Machine-learning estimates, not calculations

ML-predicted HSE06 gives the Fe_i-Li_i pair in monoclinic HfO2 (remark: shallow levels aren't counted) a transition level above valence band (+3/+2) of 2.21 eV.